Ir₁₂Ba in I4/mmm by ML-r2SCAN => ρλ along the most favorable axis 7.9 ×10⁻¹⁶ Ω m²
Rb₃ICl₂ in P3̄m1 by ML-r2SCAN+rVV10 shifted to the HSE06 gap => reciprocal dispersive power 37.5
RhSr₃Ge in Pm by ML-r2SCAN => r.m.s. Fermi speed 3.06 ×10⁵ m/s
TlSbS2 in P-1 by ML-r2SCAN+rVV10 => speed of longitudinal sound waves 2.47 km s⁻¹